# Learned estimates of DFT results for possibly hypothetical materials

## LiSb2Se4 (Fd-3m)
ML-r2SCAN+rVV10 results
L* value: 67.7

## MoOsBe (Ima2)
ML-r²SCAN results
L* value: 82.1

## AuMnY3 (Cmcm)
ML-r²SCAN results
L* value: 76.2

## Y6In5Au (I-43m)
ML-r²SCAN results
L* value: 79.8

## Ba2Ag6GeSn (P4mm)
ML-r²SCAN results
L* value: 79.1

## BaLi2CrAu2 (I4_1md)
ML-r²SCAN results
L* value: 78.0

## Sc9Fe2CoCuN4 (Amm2)
ML-r²SCAN results
L* value: 72.0

## Co5GaAl4 (P4/mmm)
ML-r²SCAN results
L* value: 74.4

## Y2W3Pd (R-3m)
ML-r²SCAN results
L* value: 81.3

## Ir3Mo (Fm-3m)
ML-r²SCAN results
L* value: 85.6

## MgZr3Te8Au3 (Fm-3m)
ML-r2SCAN+rVV10 results
L* value: 69.0

## Ta2V3In (R-3m)
ML-r²SCAN results
L* value: 79.9

## AlSn6Ge3 (Cm)
ML-r²SCAN results
L* value: 77.3

## BaCu3Zn4O12 (Im-3)
ML-r2SCAN+U results
L* value: 62.0

## CaY2CuO (P4/mmm)
ML-r²SCAN results
L* value: 72.0

## Cu2Te3 (R-3m)
ML-r2SCAN+rVV10 results
L* value: 91.8